Estimates, from a fitted model

# ML-estimated bulk modulus [GPa]
Ir₀.₉₉Ru₀.₀₁O₂ | 300
B₄N | 210
Lu₆Se | 56
MgS₂ | 68
Ta₀.₉₅Nb₀.₀₅B₁.₉₂ | 330
BaCoGdO₄ | 120
IF3 | 13
Ga₂₀H₁₁Zr₄ | 79
Na9P14Se35 [P2/c] | 18
Mn4Sn7 [P-4c2] | 60
BBrO₂Pb | 41
Mg₃Te₄ | 30
Mo₃Sb₅.₆Te₁.₄ | 110
Al₂O₇SrTm₂ | 180
BCe₆N₃O₆ | 140
Sc₀.₅Zr₀.₃F₃.₅ | 44
C₄PdSb₁₂ | 57
La2W3SeO12 | 80
Br3F7Fe2Sr3 | 51
NaEuH3 | 29
SrMn2Ge5O15 | 100
CoFeO₃ | 220
Ho₂O₇V₂ | 200
YbZnGe [P63mc] | 67